At the ML-r2SCAN+rVV10 level, Bi₀.₆₅Ge₀.₁₈Si₀.₀₆Sb₀.₁₁ metallic glass (remark: a learned potential made the glass) shows a Young's modulus of 30.8 GPa.